Surrogate-model predictions for materials that may not exist (not first-principles results).

Calculations on AlF5 (space group Pbcm) with ML-r²SCAN+U+rVV10 yield a hole effective mass m_h* of 7 m_e.

Calculations on DyBr2Cl (space group C2/m) with ML-HSE06 hybrid DFT (remark: 4f levels left out) yield an estimated VBM–CBM gap of 5.1 eV.

With ML-r2SCAN meta-GGA, we obtain for the 4H-SiC (0001)/PdSn interface an interfacial energy γ of 1.7 J/m^2.

Calculations on Al in dilute solid solution in Pt (space group Fm-3m) with ML-r2SCAN meta-GGA yield a solution energy referenced to the solute's elemental chemical potential of -3.0 eV.

Calculations on K4Zn3Si3Ag2Te12 (space group P-1) with ML-r²SCAN+rVV10 (remark: without LO-TO splitting) yield a top zone-centre optical mode of 385 1/cm.

Calculations on amorphous silicon boron oxynitride (B/(Si+B) = 0.07, N/(N+O) = 0.45) with ML-r²SCAN+rVV10 (remark: a learned potential made the glass) yield an energy of formation ΔE_f of -2.0 eV/atom.

With ML-r²SCAN+rVV10 with HSE06 band edges, we obtain for Ta6S (10-1) on a HfPdSn (100) substrate (remark: this method failed a lab check) a Schottky barrier to the conduction band of 0.2 eV.

Calculations on NaAs6 (space group C2/c) with ML-r²SCAN+rVV10 yield an estimated VBM–CBM gap of 0.8 eV.

With ML-r²SCAN+rVV10 with HSE06 band edges, we obtain for I substituting for Te in BaMg2Te3 (space group P-3m1) (in the growth that favours it most) (remark: further charges may be stable) an E_form (E_F at midgap) of -0.4 eV.

Calculations on the LuW2O6 (010) surface (space group Cmmm) with ML-r2SCAN meta-GGA yield a work function φ of 4.3 eV.

Calculations on the (312) surface of Sr3Ir2In3 (space group C2/m) with ML-r2SCAN meta-GGA yield a surface energy per unit area of 0.7 J/m^2.

Calculations on V(Ni) migration in Fe3Ni8Rh (space group R3m) (path: the easiest) with ML-r²SCAN on a learned potential's paths yield a barrier height for migration of 1.1 eV.